Neural-network predictions for materials that may not exist.

formula & symmetry & case & method & remark & result \\
\hline
Ga7AlSb8 & F-43m & interstitial H & an ML model of the study of a defect (r2SCAN+rVV10, against HSE06's band edges) & further charges may be stable & defect's formation energy in mid-gap, under the growth that favours it 1.93 eV \\
magnesium zinc oxide (MgZn2O3) & Imm2, #44 & Zn-on-O antisite (ZnO), growth conditions giving the lowest defect formation energy & ML-r2SCAN with HSE06 band edges & further charges may be stable & formation energy with Fermi level in mid gap 2.23 eV \\
hafnium pyrovanadate (HfV2O7) & Pa-3, #205 & Sn replacing vanadium (Sn_V), growth conditions giving the lowest defect formation energy & ML-r2SCAN with HSE06 band edges & further charges may be stable & formation energy with Fermi level in mid gap 2.48 eV \\
magnesium sulfate (MgSO4) & Cmcm, #63 & Eu replacing Mg (EuMg), growth conditions giving the lowest defect formation energy & ML-r2SCAN with HSE06 band edges & further charges may be stable & formation energy with Fermi level in mid gap 1.36 eV \\
RbC4O3N2H4I & P21/c & interstitial Cu & an ML model of the study of a defect (r2SCAN, against HSE06's band edges) & further charges may be stable & defect's formation energy in mid-gap, under the growth that favours it 1.57 eV \\
CaSn2F6 & P-1 & La on Ca's site, in the growth that favours it most & ML-r2SCAN+rVV10 with HSE06 band edges & further charges may be stable & formation energy with Fermi level in mid gap 0.43 eV \\
bismuth zinc gallium sulfide (BiZn2GaS4) & I-42m, #121 & Zn-on-Ga antisite (ZnGa), growth conditions giving the lowest defect formation energy & ML-r2SCAN with HSE06 band edges & further charges may be stable & formation energy with Fermi level in mid gap -0.09 eV \\
PrBO3 & Pnma & Co on B's site, in the growth that favours it most & ML-r2SCAN with HSE06 band edges & further charges may be stable & formation energy with Fermi level in mid gap 0.86 eV \\
P2O3 & C2/m & interstitial O, in the growth that favours it most & ML-r2SCAN+rVV10 with HSE06 band edges & further charges may be stable & formation energy with Fermi level in mid gap 1.01 eV \\
barium magnesium oxide (BaMgO2) & P3_121, #152 & Li in an interstitial position (Li_i) & an ML model of the study of a defect (r2SCAN, against HSE06's band edges) & further charges may be stable & defect's formation energy in mid-gap, under the growth that favours it -0.52 eV \\
Ga2GeO5 & Cmcm & Al on Ge's site, in the growth that favours it most & ML-r2SCAN with HSE06 band edges & further charges may be stable & formation energy with Fermi level in mid gap 0.65 eV \\
Rb2LiInBi2 & Ibam & Rb vacancy, in the growth that favours it most & ML-r2SCAN with HSE06 band edges & further charges may be stable & formation energy with Fermi level in mid gap 0.50 eV \\